Surrogate-model predictions

[ML-estimated hybrid DFT (HSE06)] c-BN, aluminum-tin pair (Al_B–Sn_B): binding energy Eb (isolated defects minus complex) for Al_B⁰ + Sn_B¹⁻ ⇌ (Al_B-Sn_B)¹⁻ = 0.38 eV
[ML-hybrid DFT (HSE06)] sinoite (Si2N2O), phosphorus-lithium pair (P_Si–Li_i): binding energy Eb (isolated defects minus complex) for P_Si¹⁻ + Li_i¹⁺ ⇌ (P_Si-Li_i)⁰ = 1.96 eV
[surrogate hybrid DFT (HSE06)] A-La2O3, zirconium-lithium pair (Zr_La–Li_i): binding energy Eb (isolated defects minus complex) for Fermi level in the middle of the gap = 0.28 eV
[ML-hybrid DFT (HSE06)] baddeleyite-type HfO2, boron-lutetium pair (B_Hf–Lu_Hf): binding energy Eb (isolated defects minus complex) for B_Hf¹⁺ + Lu_Hf¹⁻ ⇌ (B_Hf-Lu_Hf)⁰ = 1.26 eV
[ML-predicted hybrid DFT (HSE06)] Ge, zinc-hydrogen pair (Zn_Ge–H_i): binding energy Eb (isolated defects minus complex) for Zn_Ge²⁻ + H_i¹⁺ ⇌ (Zn_Ge-H_i)¹⁻ = 1.1 eV
[ML-estimated hybrid DFT (HSE06)] 4H-SiC, phosphorus-chromium pair (P_C–Cr_i): binding energy Eb (isolated defects minus complex) for P_C¹⁺ + Cr_i²⁺ ⇌ (P_C-Cr_i)³⁺ = -0.86 eV
[ML-estimated hybrid DFT (HSE06)] beta-Ga2O3 (C2/m), B on Ga's site next to Si on Ga's site: binding energy Eb (isolated defects minus complex) for B_Ga⁰ + Si_Ga¹⁺ ⇌ (B_Ga-Si_Ga)¹⁺ = 0.07 eV
[ML-hybrid DFT (HSE06)] theta-Al2O3 (C2/m), interstitial Cu next to interstitial H: binding energy Eb (isolated defects minus complex) for Cu_i¹⁻ + H_i¹⁻ ⇌ (Cu_i-H_i)²⁻ = 0 eV
[ML-predicted hybrid DFT (HSE06)] HfZrO4 (Pc, No. 7), lanthanum-sodium pair (La_Zr–Na_Hf), compositionally ordered alloy: binding energy Eb (isolated defects minus complex) for La_Zr¹⁺ + Na_Hf¹⁺ ⇌ (La_Zr-Na_Hf)²⁺ = 0.82 eV
[ML-predicted hybrid DFT (HSE06)] anatase TiO2 (I41/amd), Hf on Ti's site next to Nb on Ti's site: binding energy Eb (isolated defects minus complex) for Fermi level at the host's own trapped hole's level = -0.05 eV
[ML-hybrid DFT (HSE06)] GaN, scandium-silicon pair (Sc_Ga–Si_N): binding energy Eb (isolated defects minus complex) for Sc_Ga⁰ + Si_N⁵⁺ ⇌ (Sc_Ga-Si_N)⁵⁺ = 0.7 eV
[ML-estimated hybrid DFT (HSE06)] alpha-quartz SiO2 (P3221), P on Si's site next to interstitial K: binding energy Eb (isolated defects minus complex) for Fermi level in the middle of the gap = -1.16 eV